Formula; Space group; System; Theory; Adsorption energy of N by RPBE [eV]
AcIr; P63/mmc; (10-10) surface; ML-RPBE; -0.22